# Predictions of a model fitted to DFT for real and hypothetical materials

| Crystal | Space group | Functional | Maximum plasma frequency [eV] |
|---|---|---|---|
| Ag9Au17Sb | Imm2 | ML-DFT-r2SCAN | 5.68 |
| YZrRh | Pnma | ML-DFT-r2SCAN | 2.95 |
| Rh₆As₅Ge | Cmmm | ML-DFT-r2SCAN | 4.55 |
| Sr3FeTiO7 | I4mm | ML-r2SCAN+U | 2.09 |
| Ta₃Ti₂Nb₂In₃C₄ | P6₃/mmc | ML-DFT-r2SCAN | 3.31 |
| ordered Zr₀.₇₅Hf₀.₂₅Pd₂ | R3m | ML-DFT-r2SCAN | 3.13 |
| Ce₃In₂Si₂ | Immm | ML-DFT-r2SCAN | 2.46 |
| Sr2GaGeSe5 | Cmc21 | ML-r2SCAN+rVV10 | 2.63 |
| TiNbGe₂Sb₂ | P4mm | ML-DFT-r2SCAN | 3.38 |
| Sn₅GaZn₄ | Pnma | ML-DFT-r2SCAN | 6.37 |
| LaFeNiSi2 | I-4m2 | ML-DFT-r2SCAN | 2.87 |
| In7Ni6 | R-3m | ML-DFT-r2SCAN | 4.73 |
| PdZn3Cu2 | P6/mmm | ML-DFT-r2SCAN | 8.10 |
| PAu₅Zn₈ | I4̄ | ML-DFT-r2SCAN | 4.79 |
| Ca8Sn2Zn | C2/m | ML-DFT-r2SCAN | 2.06 |
| CaBi₃Se₆ | P2₁/m | ML-r2SCAN+rVV10 | 1.68 |